Calculated results with some random noise added

{"formula": "β-Ga2O3", "case": "Li interstitial next to substitutional Zn on the Ga site", "xc": "approximate HSE06", "pair binding energy at total charge +1 [eV]": 0.22}
{"formula": "zinc-blende InP", "case": "vacancy on the P site beside substitutional Si on the In sublattice", "xc": "approximate HSE06", "transition level for +1/0 relative to the VBM [eV]": 1.08}
{"formula": "germanium", "case": "N replacing a Ge atom next to a F interstitial", "xc": "approximate HSE06", "fixed-charge binding energy (q = 0) [eV]": 0.76}
{"formula": "Hf0.5Zr0.5O2 in hafnia's polar orthorhombic form, with Hf and Zr in alternate (001) planes", "case": "vacancy left by a missing O atom and the N-on-O substitution side by side", "xc": "approximate HSE06", "remark": "a level of N_O–v_O may be missing", "binding energy (positive if they attract) (N_O(-1) + v_O(-1) → N_O–v_O(-2)) [eV]": -0.22}
{"formula": "wurtzite AlN", "case": "Ca in place of one Al atom paired with a Hf atom occupying an Al site", "xc": "approximate HSE06", "position of the +1/0 level above the VBM [eV]": 0.62}
{"formula": "Ir", "sg": "Fm-3m", "case": "vacancy-mediated aluminum diffusion, fcc, on Ir's site, paired with a vacancy of Ir", "xc": "approximate r2SCAN", "diffusion barrier (in all three dimensions) [eV]": 2.47}
{"formula": "diamond cubic Si", "case": "vacant Si site beside a Sn_Si substitution", "xc": "approximate HSE06", "remark": "the host may rearrange around v_Si(-2)", "binding energy (positive if they attract) (Sn_Si(0) + v_Si(-2) → Sn_Si–v_Si(-2)) [eV]": 1.56}
{"formula": "Si2N2O", "sg": "Cmc21", "case": "boron at a silicon site paired with a hydrogen atom at an interstitial site", "xc": "approximate HSE06", "binding energy (attraction positive) for B_Si(-1) + H_i(+1) → B_Si–H_i(0) [eV]": 1.42}
{"formula": "monoclinic HfO2", "case": "N_O substitution paired with interstitial F", "xc": "approximate HSE06", "remark": "N_O–F_i(+4) can rearrange into a lower defect; the host may rearrange around N_O–F_i(+4); N_O–F_i(+3) can rearrange into a lower defect; the host may rearrange around N_O–F_i(+3); N_O–F_i can rearrange into a lower defect", "+4/+3 charge-state transition energy above the VBM [eV]": 0.6}
{"formula": "rutile SnO2", "case": "niobium replacing a tin atom next to an oxygen vacancy", "xc": "approximate HSE06", "binding energy (positive if they attract) (between neutral defects) [eV]": -0.13}
{"formula": "zinc-blende ZnSe", "case": "Sn in interstitial configuration in charge state 0", "xc": "approximate r2SCAN", "rate-limiting migration barrier (in all three dimensions) [eV]": 0.47}
{"formula": "4H-SiC", "case": "Mg at a site normally held by Si with the Cl_C substitutional defect as its nearest neighbour", "xc": "approximate HSE06", "binding energy (positive if they attract) (Cl_C(+2) + Mg_Si(-2) → Cl_C–Mg_Si(0)) [eV]": 3.28}
{"formula": "cubic BN", "case": "one C atom in place of a host N atom with the C_N substitutional defect as its nearest neighbour", "xc": "approximate HSE06", "energy of the -1/-2 transition above the valence band top [eV]": 2.18}
{"formula": "zinc-blende GaAs", "case": "C_As-Ga_As pair", "xc": "approximate HSE06", "pair binding energy (C_As(-1) + Ga_As(+1) → C_As–Ga_As(0)) [eV]": 0.57}
{"formula": "cubic GaP", "case": "complex of a silicon atom occupying a gallium site and a V_Ga vacancy", "xc": "approximate HSE06", "remark": "Si_Ga–v_Ga can rearrange into a lower defect", "transition level for -1/-2 relative to the VBM [eV]": 1.15}
{"formula": "diamond (C)", "case": "Ge on C's site next to interstitial C", "xc": "approximate HSE06", "remark": "Ge_C–C_i(-2) may not be converged", "charge-conserving binding energy for Ge_C(0) + C_i(-2) → Ge_C–C_i(-2) [eV]": 2.58}
{"formula": "wurtzite GaN", "sg": "P63mc", "case": "F on N's site next to interstitial H", "xc": "approximate HSE06", "ε(+3/+1) above the valence band maximum [eV]": 1.12}
{"formula": "HfSiO4", "sg": "I41/amd", "case": "copper migration by the interstitial mechanism, zircon-type, charge +2, unpaired electrons: 1", "xc": "approximate HSE06", "migration enthalpy (along [0 0 1]) [eV]": 0.52}
{"formula": "β-Si3N4", "case": "nearest-neighbor pair of a Ti_Si substitution and a Si_N substitution", "xc": "approximate HSE06", "(+1/0) level measured from the valence band maximum [eV]": 2.62}
{"formula": "Sc2O3", "case": "H_int^+1, bixbyite", "xc": "approximate r2SCAN", "diffusion barrier (in all three dimensions) [eV]": 1.01}
{"formula": "BAs", "sg": "F-43m", "case": "Ti_int^0, zinc-blende, unpaired electrons: 2", "xc": "approximate r2SCAN", "energy barrier for diffusion (excluding formation) (in all three dimensions) [eV]": 2.82}
{"formula": "WS2", "sg": "P63/mmc", "case": "Se_S–V_S pair in the 0 charge state, bulk 2H", "xc": "approximate HSE06", "remark": "At the highest saddle the closed shell isn't the lowest electronic state; If the spin changes on the way, to 2 unpaired electrons, the barrier in r2SCAN could be as low as 3.18 eV; If the spin changes on the way, to 2 unpaired electrons, the barrier in HSE06 could be as low as 3.23 eV", "rate-limiting migration barrier (within the (0 0 1) plane) [eV]": 3.93}
{"formula": "cuprite Cu2O", "case": "vacancy of Cu next to interstitial H", "xc": "approximate HSE06", "binding energy (Fermi level at mid-gap) [eV]": 2.17}
{"formula": "α-Al2O3", "case": "C_O-La_Al pair", "xc": "approximate HSE06", "binding energy (positive if they attract) (C_O(0) + La_Al(0) → C_O–La_Al(0)) [eV]": 0.67}